| Formula | Symmetry | Method | Interband ε2 at 1.25 eV |
|---|---|---|---|
| B2In9NbPd15Ta | Cm, monoclinic | ML-r²SCAN | 35.2 |